Surrogate-model predictions

ML-estimated r2SCAN+rVV10 gives tetragonal Y₂BiO₂ (001)/orthorhombic HfGeTe₄ (010) (remark: this method failed a lab check: work of separation) a work of separation of 1.94 J/m^2. ML-estimated r2SCAN+rVV10 predicts that Pm-3m FeCo(110) on Immm V3B4(001) has a work of separation of 4.84 J/m^2. ML-estimated r2SCAN+rVV10 predicts that Pm-3n V3Sn(100) on P63/mmc TaS2(0001) has a work of separation of 2.26 J/m^2. ML-estimated r2SCAN+rVV10 gives full-Heusler Co₂MnAl (100)/sulvanite-type Cu₃VSe₄ (100) (remark: this method failed a lab check: work of separation) a work of separation of 1.92 J/m^2. ML-estimated r2SCAN+rVV10 predicts that delafossite PtCoO₂ (011̄2)/face-centered cubic Au (110) has a work of separation of 1.72 J/m^2. ML-estimated r2SCAN+rVV10 predicts that P63/mmc Ti3AlC2(0001) on Pnma SnSe(100) (remark: this method failed a lab check: work of separation) has a work of separation of 2.82 J/m^2. ML-estimated r2SCAN+rVV10 gives tetragonal Ir₃Si (101)/cubic TiIr₃ (100) a work of separation of 5.73 J/m^2. ML-estimated r2SCAN+rVV10 predicts that A15 W (110)/hexagonal CdS (112̄0) (remark: this method failed a lab check: work of separation) has a work of separation of 2.33 J/m^2. ML-estimated r2SCAN+rVV10 predicts that C15 PrPt₂ (111)/tetragonal MoO₂ (101) has a work of separation of 3.27 J/m^2. ML-estimated r2SCAN+rVV10 predicts that I4/mcm W2B(211) on R-3m KDyS2(10-14) (remark: this method failed a lab check: work of separation) has a work of separation of 1.48 J/m^2. ML-estimated r2SCAN+rVV10 predicts that β-Li₃Sb (100)/orthorhombic Te₂SO₇ (010) has a work of separation of 1.24 J/m^2. ML-estimated r2SCAN+rVV10 predicts that monoclinic Bi₂O₃ (010)/orthorhombic CdP₂ (100) has a work of separation of 0.55 J/m^2. ML-estimated r2SCAN+rVV10 gives a film of Ba (110) on CaF₂ (110) (remark: this method failed a lab check: a work of adhesion's change between two substrates) a work of separation of 0.44 J/m^2. ML-estimated r2SCAN+rVV10 predicts that cubic RuAl (100)/rhombohedral Ca₂AsI (0001) (remark: this method failed a lab check: work of separation) has a work of separation of 1.01 J/m^2. ML-estimated r2SCAN+rVV10 predicts that a film of Ca (111) on WSi₂ (101) (remark: this method has passed no lab check, and failed one on pairs that react) has a work of separation of 2.49 J/m^2. ML-estimated r2SCAN+rVV10 gives tetragonal AgAlS₂ (101)/cubic AlP (110) a work of separation of 0.87 J/m^2. ML-estimated r2SCAN+rVV10 gives α-Tl (101̄1)/B1 CdO (100) (remark: this method failed a lab check: work of separation) a work of separation of 0.8 J/m^2. ML-estimated r2SCAN+rVV10 gives hexagonal Zr (101̄1)/FeB-type ZrGe (110) a work of separation of 2.99 J/m^2. ML-estimated r2SCAN+rVV10 predicts that tetragonal Ti₂N (110)/columbite-type CaNb₂O₆ (100) (remark: this method failed a lab check: work of separation) has a work of separation of 1.57 J/m^2. ML-estimated r2SCAN+rVV10 predicts that B2 PrHg (110)/cubic TiW (110) [bcc (110)] has a work of separation of 2.58 J/m^2. ML-estimated r2SCAN+rVV10 predicts that trigonal SnS₂ (0001)/tetragonal Cu₂HgSiTe₄ (103) has a work of separation of 0.24 J/m^2. ML-estimated r2SCAN+rVV10 predicts that P6/mmm YGa2(11-20) on R-3m RbNdS2(0001) (remark: this method failed a lab check: work of separation) has a work of separation of 0.48 J/m^2. ML-estimated r2SCAN+rVV10 predicts that tetragonal NbAs (001)/trigonal Ta₂C (101̄0) has a work of separation of 5.55 J/m^2. ML-estimated r2SCAN+rVV10 gives hexagonal CrSb (0001)/hexagonal Mg (0001) a work of separation of 1.39 J/m^2.